Approximate values from a learned model for real and hypothetical materials (not calculations).

Task: estimate the ML-r²SCAN+rVV10 result for Au2InAlS4 (I-42m).
Answer: formation energy per atom -0.53 eV/atom

Task: estimate the ML-DFT-HSE06 result for Pr3GeC2 (Pmmn).
Answer: formation energy per atom -0.41 eV/atom

Task: estimate the ML-DFT-r2SCAN result for Sr in Mo at 650 K.
Answer: Gibbs free energy of grain boundary segregation -2.23 eV

Q: What does ML-r²SCAN+rVV10 give for amorphous Si60P25S15 (at.%) (remark: a learned potential made the glass)?
A: The density is 2.80 g cm⁻³.

Q: What does ML-DFT-r2SCAN give for the Eu5Cu2Hg3Se5O5(20-1) surface (C2/m)?
A: The E_surf is 0.51 J/m².

Task: estimate the ML-DFT-r2SCAN result for the Mg3AuGa3(11-1) surface (C2/m).
Answer: electron work function 3.76 eV

Task: estimate the ML-r²SCAN+rVV10 result for KHSO5·H2O (C2/c).
Answer: hole effective mass mp* 18.3 m_e

Task: estimate the ML-r²SCANh result for MgHgSi2Sb4 (I-4) (remark: without LO-TO splitting).
Answer: highest-frequency Γ mode without LO–TO splitting 348 1/cm

Q: What does ML-DFT-r2SCAN give for the AsTeS2(10-1) surface (P1)?
A: The valence band maximum below the vacuum level is 5.47 eV.

Q: What does ML-DFT-r2SCAN give for CuMgInTe3 (C2221)?
A: The bulk modulus B0 is 44.2 GPa.

Q: What does ML-DFT-r2SCAN give for Ba2YBiO6 (C2/m)?
A: The bulk modulus B0 is 127 GPa.

Task: estimate the ML-r²SCAN+rVV10 result for C13H19Br2LaO (P-1).
Answer: hole effective mass mp* 7.3 m_e